Estimates, from a fitted model

# ML-estimated fundamental band gap [electron-volts]; ML-estimated Debye temperature [kelvin]
Ga2Cu0.9Li0.1S3.5 (gallium copper lithium sulfide) | 2.47 330
SrZn0.01Ni0.99O2 (strontium zinc nickel oxide) | 1.59 390
BaTb2O4 (barium terbium oxide) | 4.72 370
monoclinic K2Sb4Se0.25S6.75 (C2/c, monoclinic) | 1.79 190
Li2Ge0.9Si0.1S3 | 3.24 340
LiAlS2O8 | 8.45 520
Ba3GeBr2 | 0.99 170
Nd2Te2.55Se0.45 | 1.09 210
Zn0.92Cd0.08Te (zinc cadmium telluride) | 2.21 220
BaH2Br1.7N0.3O7 | 4.53 250
La9Nb2W3I9O23 | 2.54 240
Na0.4K0.6Cl (sodium potassium chloride) | 8.25 260
tetragonal Cu0.645P0.369Sb0.246Ge0.38S2 (I-42d, tetragonal) | 1.97 270
Ca0.1Eu0.9S (calcium europium sulfide) | 1.75 270
LiGdTe2 (lithium gadolinium telluride) | 1.74 190
La1.3Bi0.7Se3 (lanthanum bismuth selenide) | 0.64 220
Ga2Cd3H6SO8F8 | 5.38 330
PtI2O6 | 2.01 230
NaHSe | 3.58 200
Bi4Pb6.95Ba0.05Se13 (bismuth lead barium selenide) | 0.26 170
CN0.8O0.2 | 3.46 320
SmNb0.01BSb1.99O8 | 3.50 410
CsMg4As3 (cesium magnesium arsenide) | 1.51 270
Rb2Hg6S7 (rubidium mercury sulfide) | 1.60 160